Estimates, from a fitted model

Table. ML-estimated bulk modulus [GPa].
PdBa2: 17.9
Zn3V2Te8: 26.6
SmNaSe2: 39.1
Mn0.93LaGa0.07O3: 133
NBIr: 290
Mn3O [P312]: 119
Zr0.27Sc0.73F3.5: 73
BaTa4Sb12: 89